Compound; Space group; Theory; Remark; Maximum zone-center phonon frequency (no LO-TO splitting) [cm-1]
C6Ag15BrMo3NaO3; No. 159; ML-r2SCAN+rVV10; without LO-TO splitting; 1070
Rb2SrUTe4; No. 10; ML-r2SCAN+rVV10; without LO-TO splitting; 159
ZnCdGa4S8; C2; ML-r2SCAN; without LO-TO splitting; 382
Ca3Ta4Ni7Sb2C3; No. 123; ML-r2SCAN; without LO-TO splitting; 764
Ag2TeSeO7; No. 2; ML-r2SCAN; without LO-TO splitting; 860
Li2BaPbO4; No. 31; ML-r2SCAN; without LO-TO splitting; 620
Pb15RuTe24; No. 1; ML-r2SCAN; without LO-TO splitting; 174
CaWSbO6; No. 15; ML-r2SCAN+U; without LO-TO splitting; 753
Nd2SiS5; No. 70; ML-r2SCAN; without LO-TO splitting; 560
Lu7GeIrO8; No. 216; ML-r2SCAN; without LO-TO splitting; 606
PtSe2; No. 164; ML-r2SCAN+rVV10; without LO-TO splitting; 232
ZnAl(BS3)F2; P-62c; ML-r2SCAN; without LO-TO splitting; 1150
LuZnGaO4; P2/m; ML-r2SCAN; without LO-TO splitting; 688
Pd2ScIn; No. 225; ML-r2SCAN; without LO-TO splitting; 198
Si2Te; No. 166; ML-r2SCAN; without LO-TO splitting; 477
Mg2V5Cu3Ag5O20; No. 1; ML-PBEsol+U; without LO-TO splitting; 895